Learned estimates of DFT results for possibly hypothetical materials (not calculations)

Calculations on F at the O position (F_O) in C₁₄H₁₃N₅O₅ (space group P1̄) with ML-HSE06 (remark: further charges may be stable) yield an acceptor ionization energy (0/-1) of 1.95 eV.
Calculations on MnPdPtAl (space group F4̄3m) with ML-r2SCAN yield a predicted bandgap of 0.00 eV.